Neural-network predictions for materials that may not exist (not simulated directly)

* InAs(110) contacted by TiAl3(101): ML-r²SCAN+rVV10 with HSE06 band edges (remark: this method failed a lab check) p-type Schottky barrier height 0.72 eV
* zinc-blende MgTe(100) contacted by YP(100): ML-r²SCAN+rVV10 with HSE06 band edges (remark: this method failed a lab check) p-type Schottky barrier height 0.94 eV
* InPS4(100) contacted by In(001): ML-r²SCAN+rVV10 with HSE06 band edges (remark: this method failed a lab check) p-type Schottky barrier height 2.00 eV
* CaCrO4(100) contacted by Cu(100): ML-r²SCAN+rVV10 with HSE06 band edges (remark: this method failed a lab check) p-type Schottky barrier height 3.37 eV